Approximate values: calculated results with some random noise added.

Using approximate HSE06, we find that the 3D migration energy barrier Em for C migration by the interstitial mechanism in In2O3 (Ia-3, bixbyite, charge +4) is 2.09 eV.
Entry for P migration by the interstitial mechanism in ZnO (P63mc, wurtzite, charge +5) (remark: r2SCAN's barrier changed by +0.45 eV from the smaller supercell to the larger, so it may not be converged in the cell's size; In r2SCAN another form that isn't compact lies up to 0.2 eV below the one that the barrier counts from): approximate HSE06 3D migration energy barrier Em = about 3.04 eV.
Entry for migration of the Ca interstitial in diamond-cubic Si (q=+2): approximate HSE06 3D migration energy barrier Em = about 1.55 eV.
Based on approximate r2SCAN, the 3D migration energy barrier Em for v_O-mediated N_O diffusion in bixbyite Sc2O3 (q=+1) is estimated at 1.60 eV.
The approximate HSE06 number for the E_mig within the (0 0 1) plane of migration of the Mn interstitial in bulk 2H-WS2 (q=0, unpaired electrons: 3) (remark: In r2SCAN, at the highest saddle, 1.0 electrons are in levels that lie above the host's conduction edge or under 0.15 eV below it, so they may be the host's, and the defect may not hold this charge there) is 0.3 eV.
